Estimates for ideal, clean interfaces

Fe4N(111) (Pm-3m) with a Pd2Si(11-21) (P-62m) overlayer | ML-estimated r2SCAN+rVV10 | work of separation W_sep: 3.7 J/m2
Bi2Te3(0001) (R-3m) with a CaF2(111) (Fm-3m) overlayer | ML-estimated r2SCAN+rVV10 | work of separation W_sep: 0.2 J/m2
Mo3Si(111) (Pm-3n) with a LaSn3(111) (Pm-3m) overlayer | ML-estimated r2SCAN+rVV10 | work of separation W_sep: 2.95 J/m2
P-6m2 MoP(0001) on I41/amd Sn(101) | ML-estimated r2SCAN+rVV10 | work of separation W_sep: 4.07 J/m2
GaSb(110) (F-43m) with an YNiBi(100) (F-43m) overlayer | ML-estimated r2SCAN+rVV10 | work of separation W_sep: 1.24 J/m2
CrB(111) (Cmcm) with a ZrN(100) (Fm-3m) overlayer | ML-estimated r2SCAN+rVV10 | work of separation W_sep: 2.8 J/m2
Sc4C3(100) (I-43d) with a CdSe(11-20) (P6_3mc) overlayer | ML-estimated r2SCAN+rVV10 | work of separation W_sep: 1.56 J/m2
NbAs(103) (I4_1md) with a ZrTe5(010) (Cmcm) overlayer | ML-estimated r2SCAN+rVV10 | work of separation W_sep: 0.53 J/m2
Ga(010) on YVO4(110) (zircon structure) | ML-estimated r2SCAN+rVV10 (remark: this method failed a lab check: a work of adhesion's change between two substrates) | work of separation W_sep: 0.61 J/m2
GaO2H(100) (Pnma) with a Fe3Al(100) (Fm-3m) overlayer | ML-estimated r2SCAN+rVV10 (remark: this method failed a lab check: work of separation) | work of separation W_sep: 1.26 J/m2
AlP(111)A (F-43m) with a SrAgP(0001) (P6_3/mmc) overlayer | ML-estimated r2SCAN+rVV10 | work of separation W_sep: 1.22 J/m2
Ho(10-10) (P6_3/mmc) with a Ti3Al(20-21) (P6_3/mmc) overlayer | ML-estimated r2SCAN+rVV10 | work of separation W_sep: 2.87 J/m2
Im-3m Ta(111) on P6/mmm TiB2(10-12) | ML-estimated r2SCAN+rVV10 | work of separation W_sep: 5.27 J/m2
Fm-3m LaH2(110) on C2/m Sb2AsS2(20-1) | ML-estimated r2SCAN+rVV10 (remark: this method failed a lab check: work of separation) | work of separation W_sep: 1.48 J/m2
ZnSe(100) (F-43m) with a HfSiS(001) (P4/nmm) overlayer | ML-estimated r2SCAN+rVV10 (remark: this method failed a lab check: work of separation) | work of separation W_sep: 0.31 J/m2
NbAs(101) (I4_1md) with a Nb(100) (Im-3m) overlayer | ML-estimated r2SCAN+rVV10 | work of separation W_sep: 4.09 J/m2
YMg(110) (Pm-3m) with an Ir4Si5(001) (P2_1/m) overlayer | ML-estimated r2SCAN+rVV10 | work of separation W_sep: 3.02 J/m2
SrCO3(001) (Pnma) with a Ta2Ni(101) (I4/mcm) overlayer | ML-estimated r2SCAN+rVV10 (remark: this method failed a lab check: work of separation) | work of separation W_sep: 1.38 J/m2
BaO(110)/Al3Sc(111) interface | ML-estimated r2SCAN+rVV10 (remark: this method failed a lab check: a work of adhesion's change between two substrates) | work of separation W_sep: 1.32 J/m2
FePt(001) (P4/mmm) with a Nb3Au(100) (Pm-3n) overlayer | ML-estimated r2SCAN+rVV10 | work of separation W_sep: 5.09 J/m2
MoP(10-10) (P-6m2) with an AuSn(10-11) (P6_3/mmc) overlayer | ML-estimated r2SCAN+rVV10 | work of separation W_sep: 1.8 J/m2
Fm-3m Ni(100) on Pmn21 AgCu2PS4(010) | ML-estimated r2SCAN+rVV10 (remark: this method failed a lab check: work of separation) | work of separation W_sep: 2.36 J/m2
Mg(10-10) (P6_3/mmc) with a TmAu(110) (Pm-3m) overlayer | ML-estimated r2SCAN+rVV10 | work of separation W_sep: 1.74 J/m2
Nb3Ge(100) (Pm-3n) with a Nb3Pt(100) (Pm-3n) overlayer | ML-estimated r2SCAN+rVV10 | work of separation W_sep: 5.2 J/m2
Co(0001) on Mo-ended SrMoO3(001) (cubic perovskite structure) | ML-estimated r2SCAN+rVV10 (remark: this method has passed no lab check, and failed one on pairs that react) | work of separation W_sep: 2.49 J/m2
BaPd(010) (Cmcm) with a NbAs(001) (I4_1md) overlayer | ML-estimated r2SCAN+rVV10 | work of separation W_sep: 1.49 J/m2
NaCl(100) (Fm-3m) with a Co2FeAl(110) (Fm-3m) overlayer | ML-estimated r2SCAN+rVV10 (remark: this method failed a lab check: work of separation) | work of separation W_sep: 0.39 J/m2
Nb2C(01−12)/CuPd(110) interface | ML-estimated r2SCAN+rVV10 (remark: this method has passed no lab check, and failed one on pairs that react) | work of separation W_sep: 3.82 J/m2
Nb2C(100) (Pnma) with a Cu3Ge(100) (Pmmn) overlayer | ML-estimated r2SCAN+rVV10 | work of separation W_sep: 3.39 J/m2
SnO2(100)/Zn(0001) interface | ML-estimated r2SCAN+rVV10 (remark: this method failed a lab check: a work of adhesion's change between two substrates) | work of separation W_sep: 0.85 J/m2
PtAs2(100) (Pa-3) with a SnSe(010) (Cmcm) overlayer | ML-estimated r2SCAN+rVV10 | work of separation W_sep: 0.76 J/m2
R-3m Sb(0001) on P63/mmc C(0001) | ML-estimated r2SCAN+rVV10 | work of separation W_sep: 0.25 J/m2